Estimated by a model fitted to DFT

zinc-blende ZnSe, Ga(Zn)–V(Se); surrogate HSE (remark: shallow levels aren't counted); transition level above valence band (+3/+1) 0.71 eV
cubic diamond (carbon), Ca(C)–Ge(C); surrogate HSE (remark: shallow levels aren't counted); transition level above valence band (-1/-2) 4.8 eV